The following values are all machine-learning estimates of the named functional's results, rather than calculations or measurements. Some random noise has been added.

For the nearest-neighbour configuration of the Se_O substitutional defect and a single Si atom replacing O in Al2O3 (C2/m) (remark: all defects neutral), surrogate HSE06 gives the binding energy as -1.2 eV.
In the case of a single Li interstitial at the boundary between Si(110) and a film of Sc3RuC4 (remark: an idealized interface), the minimum segregation energy (interface minus semiconductor interior, at the most favourable site) from surrogate r2SCAN is about -0.6 eV.
Here the pairing energy (isolated neutral defects minus neutral pair, positive if bound) for a single Te atom replacing O directly beside the P-on-In substitution in crystalline InGaZnO4, with Ga and Zn ordered in rows is given by surrogate HSE06 as 0.2 eV.
Here the neutral-pair binding energy for substitutional Pt on the Ga site and a vacancy left by a missing Ga atom in adjacent positions in the zinc-blende GaAs lattice is given by surrogate HSE06 as about 0.20 eV.
The surrogate HSE06 value of the neutral complex binding energy for the nearest-neighbour pair of the Nb_Al substitutional defect and Mg on the Al sublattice in α-Al2O3 is 7.0 eV.
The short answer is that the surrogate HSE06 binding energy for a pair of adjacent defects in SiGe comprising C on the Ge sublattice and an extra B atom between lattice sites (remark: all defects neutral) is 2.6 eV.
For the neutral binding energy (referenced to the two isolated neutral defects, positive if pairing is favoured) of the Re_In substitutional defect as a nearest neighbour of Se on the P sublattice in InP, surrogate HSE06 yields about 0.3 eV.
Applied to the Cr_i defect at the plane of contact between VSi2 and Ge(111) (remark: an idealized interface), surrogate r2SCAN gives the dopant segregation energy as -3.48 eV.
System: the Co(0001)/B-type pentoxide-type Ta2O5(100) interface after the addition of 1.1e15 O atoms per square centimetre (remark: this method failed a lab check: a work of adhesion's change between two substrates); functional: surrogate r2SCAN+rVV10; interfacial work of separation (both surfaces relaxed, impurity retained by the one that binds it more strongly): about 0.40 J/m2.
Within the surrogate HSE06 approximation, the defect-defect binding energy for Al substituting for Zn and Ge at a site normally held by Zn in adjacent positions in the ZnTe (F-43m) lattice (remark: all defects neutral) takes the value 0.6 eV.
Next is Pd(001) on BaO-ended BaTiO3(001) (cubic perovskite structure) with 6.3e14 atoms/cm² of H where the two meet (remark: this method failed a lab check: a work of adhesion's change between two substrates), where surrogate r2SCAN+rVV10 puts the relaxed separation energy per unit area at 0.9 J/m².
The predicted segregation energy per atom (most stable interface position minus a position inside the semiconductor) for the Ni2Ga3/Si(001) heterointerface hosting the Sn_Si substitutional defect (remark: an idealized interface), using surrogate r2SCAN, is about -0.1 eV.
